Estimated by a model fitted to DFT

ML-predicted r²SCAN+rVV10 run on Fm-3m Fe3Al(100) on P63mc KSnAs(10-10) (remark: this method failed a lab check: work of separation) finished: work of interfacial separation = 1.96 J m⁻²